# Output of a DFT surrogate for materials that may not exist

According to ML-r2SCAN+rVV10, Cr(111) (Im-3m)/SnO(001) (P4/nmm) (remark: this method failed a lab check) has a work of separation of 1.5 J/m².